Crystal & Symmetry & Method & Result \\
\hline
Cr2Y5O12 & C2/m, No. 12 & ML-r2SCAN meta-GGA & plasma energy 0.63 eV \\
In7Cu8Ge2Ir5 & P4/mmm, No. 123 & ML-r2SCAN meta-GGA & plasma energy 4.51 eV \\
Ru6MgP4 & P-6m2, No. 187 & ML-r2SCAN meta-GGA & plasma energy 3.06 eV \\
WIn2 & P4/mmm & ML-r2SCAN meta-GGA & Drude plasma frequency calculated with r2SCAN 4.35 eV \\
Ca3Mn3Co4S4N6 & Pmn21 & ML-r2SCAN meta-GGA & plasma energy 0.89 eV \\
Zn2CuRh3 & Cmmm, No. 65 & ML-r2SCAN meta-GGA & plasma energy 5.55 eV \\
Fe4HfY & F-43m, No. 216 & ML-r2SCAN meta-GGA & plasma energy 3.36 eV \\
AlMg2 & I4/mmm, No. 139 & ML-r2SCAN meta-GGA & plasma energy 8.15 eV \\